Surrogate-model predictions for possibly hypothetical materials (not simulated directly).

melt-quenched amorphous WNiP (atomic ratio W:Ni:P = 58:24:18) by ML-DFT-r2SCAN (remark: a learned potential made the glass) => energy of formation ΔE_f 0.07 eV per atom